compound  space group  system  functional  remark  result
Y<sub>3</sub>OBr<sub>3</sub>  R-3  -  ML-r2SCAN+rVV10  -  K<sub>0</sub> 31.7 GPa
melt-quenched amorphous Si-Y-Sr-O-N (cation ratio Si:Y:Sr = 82:10:8, N/(N+O) = 0.16)  -  -  ML-r2SCAN  a learned potential made the glass  predicted energy gap including band tails 3.80 eV
1L PtSe<sub>2</sub> contacted by Os(10-10)  -  -  ML-r2SCAN+rVV10  -  W<sub>ad</sub> (unrelaxed) 2.44 J m-2
(01-13)-oriented CaAl<sub>2</sub>I<sub>2</sub> surface  P-3m1  -  ML-r2SCAN  -  work function 3.81 eV
melt-quenched amorphous Sc–Ge–As–Se–S (5 at.% Sc, 7 at.% Ge, 15 at.% As, 51 at.% Se and 22 at.% S)  -  -  ML-r2SCAN+D3  a learned potential made the glass  energy of formation (E<sub>form</sub>) -0.15 eV per atom
LaBiSeBr<sub>3</sub>  P-3m1  temp. 300 K  ML-r2SCAN  -  k<sub>L</sub> (no isotope scattering) 1.14 W/m-K
(011)-oriented Cs<sub>2</sub>Ca<sub>6</sub>Mg<sub>4</sub>Zn<sub>7</sub>P<sub>12</sub> surface  P2<sub>1</sub>/c  -  ML-r2SCAN+rVV10  -  E<sub>vac</sub> − E<sub>VBM</sub> 3.46 eV
Nb<sub>6</sub>C<sub>5</sub>/ZnSe(001) contact  -  -  ML-r2SCAN  -  interface energy per unit area 0.85 J m-2
melt-quenched amorphous Si<sub>0.61</sub>Mg<sub>0.3</sub>Sr<sub>0.09</sub>O<sub>x</sub>  -  -  ML-r2SCAN+rVV10  a learned potential made the glass  formation energy relative to the pure elements -3.03 eV per atom
melt-quenched amorphous Ge–As–Se (21 at.% Ge, 8 at.% As and 71 at.% Se)  -  -  ML-r2SCAN+D3  a learned potential made the glass  energy of formation (E<sub>form</sub>) -0.11 eV per atom
Mg<sub>2</sub>ReB<sub>4</sub>F  R-3m  -  ML-r2SCAN  -  enthalpy of formation -0.74 eV per atom
amorphous Zn58In19Cu14Si9 oxide  -  -  ML-r2SCAN+rVV10  a learned potential made the glass  Young's modulus E 92 GPa
Pt impurity in Ti at T = 600 K  -  -  ML-r2SCAN  -  Gibbs energy of GB segregation -0.42 eV
P4/nmm BiOCl(001) on P21/c La2SiO5(010)  -  -  ML-r2SCAN+rVV10 with HSE06 band edges  -  valence band step from La<sub>2</sub>SiO<sub>5</sub> to BiOCl -1.16 eV
(10-18)-oriented Nb<sub>2</sub>MnGa<sub>2</sub> surface  P-3m1  -  ML-r2SCAN+rVV10  -  work function 4.31 eV
Sr<sub>2</sub>Pd<sub>3</sub>AuSi<sub>4</sub>  P-4m2  -  ML-r2SCAN  -  plasma energy ħω_p 4.95 eV
Nb<sub>3</sub>Zn/a-SiO<sub>2</sub> interface  -  -  ML-r2SCAN  a learned potential made the glass; this method failed a lab check  effective work function 3.99 eV
1L WSSe (Se side down) contacted by Sn(101)  -  -  ML-r2SCAN+rVV10 with HSE06 band edges  this method failed a lab check  electron injection barrier 1.10 eV
(11-21)-oriented CaSc<sub>2</sub>Zn<sub>3</sub> surface  P6/mmm  -  ML-r2SCAN  -  E<sub>surf</sub> 1.15 J m-2
monoclinic As<sub>2</sub>Se<sub>3</sub>(010)/tetragonal BaTiO<sub>3</sub>(110) heterostructure, coincidence cell 2  -  -  ML-r2SCAN+rVV10 with HSE06 band edges  -  valence band step from BaTiO<sub>3</sub> to As<sub>2</sub>Se<sub>3</sub> 1.58 eV
K4FeCo8Ge9Te10  P1  -  ML-r2SCAN+rVV10  without LO-TO splitting  top zone-centre optical mode 312 cm^-1
Y2Zr5TiTl4In  Pmmm  -  ML-r2SCAN  -  plasma energy ħω_p 2.40 eV
In<sub>4</sub>Ga<sub>2</sub>Ni<sub>3</sub>Se<sub>6</sub>S<sub>6</sub>  Pna2<sub>1</sub>  -  ML-HSE06  -  predicted VBM–CBM gap 1.88 eV
alpha-alane (aluminum trihydride)  -  (0001) facet  ML-r2SCAN  -  E<sub>vac</sub> − E<sub>VBM</sub> 6.71 eV